These calculated values have been blurred a little, so none is exact

approximate r2SCAN run on orthorhombic disilicon dinitride oxide [Cmc21], Cl_i diffusion, 1+ charge state finished: E_m along [0 0 1] = 0.85 eV
approximate HSE06 run on zinc-blende boron nitride [F-43m], Ru_i diffusion, 1+ charge state, unpaired electrons: 1 finished: 3D migration barrier = 2.49 eV
approximate r2SCAN run on α-quartz germanium(IV) oxide [P3121], S_i diffusion, 2+ charge state finished: 3D migration barrier = 0.83 eV
approximate r2SCAN run on zinc-blende ZnTe [F-43m], H_i diffusion, 1+ charge state finished: 3D migration barrier = 0.76 eV
approximate HSE06 run on zinc-blende indium monophosphide [F-43m], Al_i diffusion, 3+ charge state finished: 3D migration barrier = 1.96 eV
approximate HSE06 run on InGaAs2 [P-4m2], Na migration by the interstitial mechanism, ordered zinc-blende, charge +1 finished: energy barrier for migration within the (0 0 1) plane = 0.96 eV
approximate HSE06 run on zinc-blende gallium monophosphide [F-43m], Al_i diffusion, 1+ charge state finished: 3D migration barrier = 1.52 eV
approximate HSE06 run on HfO2 [P21/c], Ta migration by the interstitial mechanism, monoclinic, charge +5 finished: E_m along [1 0 1] = 2.11 eV